At the ML-r2SCAN+rVV10 with HSE06 band edges level, a film of SrZnF4(112) on Sr3GeO(010), fit 2 shows a valence band discontinuity ΔE_v (positive if higher in the film) of -6.50 eV.